{"formula": "bismuth", "sg": "C2/m, #12", "case": "dilute Ga dopant", "xc": "ML-r²SCAN+rVV10", "enthalpy of solution from the pure element [eV]": 0.42}
{"formula": "zirconium", "sg": "P6_3/mmc, #194", "case": "dilute Mo dopant", "xc": "ML-r²SCAN", "enthalpy of solution from the pure element [eV]": 1.24}